crystal & space group & case & functional & remark & result \\
\hline
AlNiSe7Y3 & P63 & - & ML-DFT (r2SCAN) & - & electron effective mass 5.6 m0 \\
Ra2ZnBi2 & Ibam & Pb on Bi's site & ML-r2SCAN+rVV10 with HSE06 band edges & further charges may be stable & E(0/−) - E_VBM 0.06 eV \\
orthorhombic neodymium gallate & - & point defect F_O & ML-r2SCAN with HSE06 band edges & further charges may be stable; 4f levels left out & E(+/0) - E_VBM 5.41 eV \\
amorphous Si69Mg31 oxide & - & - & an ML model of a learned potential & - & density 2.40 g/cc \\
NbAs(001) (I41md)/Al5C3N(0001) (P63/mmc) contact & - & - & ML-r2SCAN+rVV10 with HSE06 band edges & this method failed a lab check & n-SBH 0.53 eV \\
amorphous ZrO2 with a CuBi overlayer & - & - & ML-DFT (r2SCAN) & a learned potential made the glass; this method failed a lab check & EWF 4.36 eV \\
amorphous HfSiO4 with a crystalline Ti3MoN4 overlayer, with 2 interfacial O atoms per nm² & - & - & ML-DFT (r2SCAN) & a learned potential made the glass; this method failed a lab check & EWF 4.77 eV \\
GePtSrZn3(11-20) surface & P-6m2 & - & ML-DFT (r2SCAN) & - & work function 3.73 eV \\
Cr2Cu9InSe12 & P3m1 & - & ML-DFT (r2SCAN) & - & estimated band-gap energy 0.00 eV \\
ScRu on CdSe(10-10) & - & - & ML-DFT (r2SCAN) & - & interfacial energy per unit area (γ_int) -0.80 J m-2 \\
Pt6CoSe2 & P-62m & - & ML-DFT (r2SCAN) & - & shear modulus 32.6 GPa \\
BaCuScTe2Se & Cmcm & Cl on Se's site, in the growth that favours it most & ML-r2SCAN+rVV10 with HSE06 band edges & further charges may be stable & ΔH_f (E_F = E_VBM + E_g/2) 0.87 eV \\
Ag2GeS3(021) surface & Pnnm & from the bulk band edges & ML-hybrid DFT (HSE06) & - & ionisation energy 6.31 eV \\
Bi3SbS6 & P21/m & - & ML-r2SCAN and r2SCAN+rVV10 & - & static k value 69 \\
BiCd2O6P & Cmcm & point defect Vac_Cd^0, Cd-rich regime & ML-DFT (r2SCAN) & - & formation energy E_f 5.42 eV \\
Si0.84375Ge0.125Sn0.03125/Ge, pseudomorphic on Si(001) & - & - & ML-HSE06+SOC & this method failed a lab check & valence-band offset (Si0.84375Ge0.125Sn0.03125 minus Ge) -0.79 eV \\
CsMnO4 (cesium permanganate) & Pnma & - & ML-hybrid DFT (HSE06) & - & high-frequency relative permittivity 2.66 \\
Cu2MnGeS4 & Pmn21 & Mn vacancy & ML-hybrid DFT (HSE06) & further charges may be stable & E(0/−) - E_VBM 0.22 eV \\
NiPdSn & Pnma & - & ML-DFT (r2SCAN) & - & room-temperature resistivity 15.3 μΩ-cm \\
InO4SSiSn2 & P212121 & point defect N_O & an ML model of the study of a defect (r2SCAN+rVV10, against HSE06's band edges) & further charges may be stable & defect formation energy at mid-gap under the most favorable growth conditions 1.11 eV \\
AgGaO2 & R-3m & - & ML-hybrid DFT (HSE06) & - & high-frequency relative permittivity 5.00 \\
GaP/GaAs, pseudomorphic on InP(001) & - & - & ML-HSE06+SOC & this method failed a lab check & valence-band offset (GaP minus GaAs) -0.21 eV \\
ZrSe2 monolayer/Au(110) & - & - & ML-r2SCAN+rVV10 with HSE06 band edges & this method failed a lab check & n-SBH 0.26 eV \\
Ni2B on AlGaSb2(110) & - & - & ML-r2SCAN with HSE06 band edges & this method failed a lab check & n-SBH 0.37 eV \\
F6InVZn(10-1) surface & C2 & from the bulk band edges & ML-r2SCAN+U & - & ionisation energy 6.18 eV \\
Bi2Se3 monolayer/Bi(01-12) & - & - & ML-r2SCAN+rVV10 & - & unrelaxed work of adhesion 0.35 J m-2 \\
Ni3O12SrTi4(100) surface & P2221 & - & ML-DFT (r2SCAN) & - & ionisation energy 5.60 eV \\
Ag14Cu15Pd6Sn6Zn6(010) surface & C2/m & - & ML-DFT (r2SCAN) & - & work function 4.50 eV \\
CGd3In & Pm-3m & point defect Vac_In^0, In-rich regime & ML-DFT (r2SCAN) & - & formation energy E_f 3.30 eV \\
EuPdIn & Pnma & - & ML-DFT (r2SCAN) & - & room-temperature resistivity 32.0 μΩ-cm \\
NiRu3Pt3 & Pnma & - & ML-DFT (r2SCAN) & - & free-carrier plasma frequency 3.91 eV \\
β-(InxGa1−x)2O3 (x = 0.125)/β-Al0.75In0.5Ga0.75O3, pseudomorphic on β-Al0.5Ga1.5O3(001) & - & - & an ML model of a dielectric-dependent hybrid+SOC & this method failed a lab check & conduction-band offset (β-Al0.75In0.5Ga0.75O3 minus β-In0.25Ga1.75O3) 0.19 eV \\